Estimated by a model fitted to DFT

4H-SiC, substitutional Cl on the C site and the Pd_Si substitutional defect on neighbouring sites | ML-predicted HSE06 (remark: shallow levels aren't counted) | +1/0 ionization level above the VBM: 2.43 eV
Hf0.5Zr0.5O2 in hafnia's polar orthorhombic form, with Hf and Zr in alternate (001) planes, La substituting for Zr next to a Cu_i interstitial | ML-HSE06 (remark: shallow levels aren't counted) | location of ε(0/-2) above the valence band edge: 4.83 eV
bulk 2H-MoS2, complex of Li in place of one Mo atom and a missing S atom | ML-predicted HSE06 (remark: shallow levels aren't counted) | (-2/-3) level measured from the valence band maximum: 1.29 eV
sapphire (Al2O3), substitutional Lu on the Al sublattice paired with an Y atom occupying an Al site | ML-estimated HSE06 (remark: shallow levels aren't counted) | ε(+2/+1) referenced to the valence band edge: 0.15 eV
rutile SnO2, Ag on Sn's site next to interstitial H | ML-estimated HSE06 (remark: shallow levels aren't counted) | energy of the +1/0 transition above the valence band top: 0.52 eV
wurtzite GaN, C on N's site next to F on N's site | ML-HSE06 (remark: shallow levels aren't counted) | location of ε(+1/-1) above the valence band edge: 3.03 eV
monoclinic ZrO2, P replacing an O atom paired with a Ta atom occupying a Zr site | surrogate HSE06 (remark: shallow levels aren't counted) | ε(+8/+6) above the valence band maximum: 1.24 eV
silicon, 1NN complex of the Pt-on-Si substitution with an extra Cl atom between lattice sites | estimated HSE06 (remark: shallow levels aren't counted) | (0/-1) level measured from the valence band maximum: 0.93 eV
zinc-blende GaP in F-43m, Zn occupying one Ga site and C occupying one Ga site side by side | ML-predicted HSE06 (remark: shallow levels aren't counted) | ε(0/-1) referenced to the valence band edge: 1.95 eV
polar orthorhombic HfO2, substitutional Si on the Hf site directly beside one Te atom in place of a host O atom | ML-HSE06 (remark: shallow levels aren't counted) | transition level above valence band (+4/+2): 1.5 eV
wurtzite ZnO in P63mc, interstitial Cl atom and the Cu-on-Zn substitution on neighbouring sites | surrogate HSE06 (remark: shallow levels aren't counted) | +1/0 ionization level above the VBM: 1.84 eV
rock-salt MgO, La on the Mg sublattice adjacent to Ga substituting for Mg | ML-predicted HSE06 (remark: shallow levels aren't counted) | ε(+2/0) referenced to the valence band edge: 5.16 eV
alpha-quartz SiO2 in P3221, Nb_Si-O_i complex | ML-predicted HSE06 (remark: shallow levels aren't counted) | ε(0/-1) referenced to the valence band edge: 3 eV
rhombohedral LaAlO3 in R-3c, C_La-Y_La pair | ML-HSE06 (remark: shallow levels aren't counted) | energy of the -3/-4 transition above the valence band top: 4.94 eV
hafnon, HfSiO4, As at a site normally held by O and Sn on the Hf sublattice side by side | surrogate HSE06 (remark: shallow levels aren't counted) | ε(+5/+3) referenced to the valence band edge: 0.94 eV
wurtzite AlN in P63mc, Hf substituting for Al paired with Sn at an Al site | surrogate HSE06 (remark: shallow levels aren't counted) | -1/-2 charge-state transition energy above the VBM: 5.39 eV
diamond (C), 1NN complex of one Cu atom in an interstitial position with one P atom in place of a host C atom | estimated HSE06 (remark: shallow levels aren't counted) | E(+1/0) − E_VBM: 2.77 eV
h-BN in P63/mmc, Hf_B-Ti_B complex | ML-estimated HSE06 (remark: shallow levels aren't counted) | transition level for 0/-1 relative to the VBM: 4.59 eV
β-Ga2O3, zirconium substituting for gallium beside carbon at a gallium site | ML-HSE06 (remark: shallow levels aren't counted) | +3/+2 level, VBM-referenced: 0.1 eV
rutile (TiO2), Mg on Ti's site next to Si on Ti's site | ML-estimated HSE06 (remark: shallow levels aren't counted) | transition level above valence band (0/-2): 0.56 eV
bixbyite In2O3 in Ia-3, interstitial K paired with the K_In substitutional defect at nearest-neighbour distance | ML-predicted HSE06 (remark: shallow levels aren't counted) | (+1/0) level measured from the valence band maximum: 0.65 eV
zinc-blende ZnS in F-43m, Ag substituting for Zn directly beside the W_Zn substitutional defect | surrogate HSE06 (remark: shallow levels aren't counted) | E(+1/0) − E_VBM: 1.94 eV
SiGe, ordered as zinc blende (the real alloy is random), first-neighbour pair formed by the Sn_Ge substitutional defect and an extra Cr atom between lattice sites | estimated HSE06 (remark: shallow levels aren't counted) | ε(+2/+1) − E_V: 0.11 eV